Estimated by a model fitted to DFT

Calculations on orthorhombic CoGe<sub>2</sub>(111) on bct In(101) with ML-estimated r²SCAN+rVV10 yield a W<sub>sep</sub> of 1.54 J/m².

Calculations on tetragonal CoPt(100) on orthorhombic Bi<sub>2</sub>SiO<sub>5</sub>(110) with ML-estimated r²SCAN+rVV10 (remark: this method failed a lab check: work of separation) yield a W<sub>sep</sub> of 1.53 J/m².